Rough figures, taken from calculations and perturbed at random.

Note that the approximate r²SCAN free energy of segregation to grain boundaries for Ni in Ag at 800 K is -0.45 eV.
Approximate r²SCAN puts the free energy of segregation to grain boundaries for Ir alloyed with Sn (T = 800 K) at about -0.68 eV.
In the case of Cu alloyed with F (T = 450 K), the free energy of segregation to grain boundaries from approximate r²SCAN is about -1.1 eV.
The entry for S solute in hcp Co at 700 K records the approximate r²SCAN free energy of segregation to grain boundaries as -0.1 eV.
Note that the approximate r²SCAN free energy of segregation to grain boundaries for Rh alloyed with Te (T = 700 K) is -0.66 eV.
The free energy of segregation to grain boundaries obtained with approximate r²SCAN for Au alloyed with Ga (T = 650 K) is -0.52 eV.
The approximate r²SCAN free energy of segregation to grain boundaries for Ni alloyed with Br (T = 500 K) is about -1.4 eV.
Based on approximate r²SCAN, the free energy of segregation to grain boundaries for Au alloyed with Y (T = 900 K) is estimated at -0.64 eV.
The approximate r²SCAN functional places the free energy of segregation to grain boundaries for Sn in W at 550 K at about -1.97 eV.
